## Cr4GaAgSe2S6 (C2/m)
ML-r2SCAN results
conduction-band effective mass: 0.97 m_e

## ZrAs on AlGaN2(000-1)
ML-r2SCAN with HSE06 band edges results
remark: this method failed a lab check
electron Schottky barrier: 1.25 eV